# Machine-learning estimates (not first-principles results)

| Crystal | Space group | Method | Average electron effective mass [m₀] |
|---|---|---|---|
| hexagonal WMgSe4 | #187 | ML-r²SCAN+rVV10 | 0.57 |